{"formula": "SrGaGe", "sg": "Imm2", "xc": "ML-r²SCAN, quasi-harmonic to first order", "average linear CTE at 300 K (r2SCAN) [×10⁻⁶ K⁻¹]": 16.6}
{"formula": "HgCd2S3", "sg": "Cc", "case": "F on S's site", "xc": "an ML model of the study of a defect (r²SCAN+rVV10, against HSE06's band edges)", "remark": "further charges may be stable", "defect formation energy at mid-gap under the most favorable growth conditions [eV]": 0.58}
{"formula": "barium hydroxybromide", "sg": "Pnma", "case": "H monovacancy (V_H), in the growth limit that most favours this defect", "xc": "ML-r²SCAN with HSE06 band edges", "remark": "further charges may be stable", "ΔHf (EF = E_VBM + Eg/2) [eV]": 0.68}
{"formula": "ZnWO3F2", "sg": "Cmcm", "case": "Tm on Zn's site", "xc": "ML-DD-RSH-CAM", "remark": "further charges may be stable; 4f levels left out", "(+1/0) charge transition level above the VBM [eV]": 5.82}
{"formula": "VAu3", "sg": "Pm-3m", "xc": "ML-DFT-r2SCAN", "enthalpy of formation [eV atom⁻¹]": -0.09}
{"formula": "Ag2InAlO4", "sg": "P-3m1", "case": "(10-10) surface", "xc": "ML-DFT-r2SCAN", "ionization energy [eV]": 5.48}
{"formula": "amorphous silicon lanthanum yttrium oxynitride (La/(Si+La+Y) = 0.46, Y/(Si+La+Y) = 0.08, N/(N+O) = 0.08)", "xc": "ML-DFT-r2SCAN", "remark": "a learned potential made the glass", "formation energy [eV atom⁻¹]": -3.25}
{"formula": "BaTiO3/SrHf0.5Sn0.5O3 heterojunction, strained to SrTiO3 (001)", "xc": "an ML model of a dielectric-dependent hybrid+SOC", "remark": "this method failed a lab check", "VBO (BaTiO3 − SrHf0.5Sn0.5O3) [eV]": 1.08}
{"formula": "ZrSiTe contact to 1L BiOI", "xc": "ML-r²SCAN+rVV10 with HSE06 band edges", "remark": "this method failed a lab check", "Schottky barrier to the conduction band [eV]": 0.10}
{"formula": "Rb(O2)4F6", "sg": "P-1", "xc": "ML-r²SCAN and r²SCAN+rVV10", "high-frequency dielectric constant": 2.93}
{"formula": "Rb4TiNb3Co4S12", "sg": "Fmm2", "xc": "ML-DFT-r2SCAN", "predicted energy gap [eV]": 0.07}
{"formula": "Ta9Mn13Co4S34", "sg": "P-62m", "xc": "ML-DFT-r2SCAN", "free-carrier plasma frequency [eV]": 0.77}
{"formula": "KLiO", "sg": "P63/mmc", "xc": "ML-DFT-r2SCAN", "shear modulus G [GPa]": 25.8}
{"formula": "P3121 GeO2(01-11) on P-3m1 BaMg2Sb2(0001)", "xc": "ML-r²SCAN+rVV10 with HSE06 band edges", "VBO (GeO2 − BaMg2Sb2) [eV]": -3.98}
{"formula": "Tc2FeCo3 (211)", "sg": "I-4m2", "xc": "ML-DFT-r2SCAN", "work function Φ [eV]": 4.54}
{"formula": "CsF (100) (Fm-3m) on ZnS (10-10) (P63mc)", "xc": "ML-r²SCAN+rVV10 with HSE06 band edges", "VBO (CsF − ZnS) [eV]": -2.20}
{"formula": "Hf2TaWC4", "sg": "Pmmn", "case": "(201) surface", "xc": "ML-DFT-r2SCAN", "specific surface energy [J m-2]": 2.14}
{"formula": "Hf2TiN (001)", "sg": "Cmmm", "xc": "ML-DFT-r2SCAN", "work function Φ [eV]": 3.89}
{"formula": "MgZn2S3", "sg": "Fdd2", "xc": "ML-r²SCAN and r²SCAN+rVV10", "static dielectric constant κ": 7.7}
{"formula": "Ca16Ga7AlP8N32 (010)", "sg": "Cm", "xc": "ML-DFT-r2SCAN", "specific surface energy [J m-2]": 1.41}
{"formula": "Sc2NiSi6 (10-11)", "sg": "P6222", "xc": "an ML model of the study of adsorption in HSE06 (starting from r²SCAN's structures)", "DFT-HSE06 adsorption energy of atomic hydrogen [eV]": -0.51}
{"formula": "K4Au2SbP", "sg": "Amm2", "xc": "ML-r²SCAN and r²SCAN+rVV10", "static dielectric constant κ": 11.3}
{"formula": "Mg3NiSe4 (11-24)", "sg": "P63/mmc", "xc": "ML-DFT-r2SCAN", "ionization energy [eV]": 5.22}
{"formula": "amorphous silicon lithium oxynitride (Li/(Si+Li) = 0.11, N/(N+O) = 0.27)", "xc": "ML-DFT-HSE06", "remark": "a learned potential made the glass", "predicted electronic gap counting tail states [eV]": 4.68}
{"formula": "HfGa2 on H-terminated diamond(001)", "xc": "ML-r²SCAN with HSE06 band edges", "remark": "this method failed a lab check", "Schottky barrier to the conduction band [eV]": 4.91}
{"formula": "potassium tetrachloromanganate(II)", "sg": "I4/mmm", "case": "(114) face", "xc": "an ML model of the study of adsorption in HSE06 (starting from r²SCAN's structures)", "CO adsorption energy (HSE06) [eV]": -0.08}
{"formula": "zinc aluminum selenide (201)", "sg": "P-42m", "xc": "ML-r²SCAN+rVV10", "specific surface energy [J m-2]": 0.69}
{"formula": "KVO3", "sg": "Pbcm", "xc": "ML-r²SCAN+rVV10", "predicted energy gap [eV]": 3.41}
{"formula": "NdV10Ni2As6Pb2", "sg": "P2221", "xc": "ML-DFT-r2SCAN", "shear modulus G [GPa]": 61}
{"formula": "HfO2 (110) (Fm-3m)/Li2CN2 (101) (I4/mmm)", "xc": "ML-r²SCAN+rVV10", "remark": "this method failed a lab check", "work of separation per unit area [J m-2]": 1.42}
{"formula": "interface between Pd (001) and scheelite-structured BaWO4 (101)", "xc": "ML-r²SCAN+rVV10", "remark": "this method failed a lab check", "interface separation energy [J m-2]": 0.71}
{"formula": "InGaP (In content 75%)/InP heterojunction, strained to GaAs (001)", "xc": "ML-HSE06+SOC", "remark": "this method failed a lab check", "VBO (In0.75Ga0.25P − InP) [eV]": -0.08}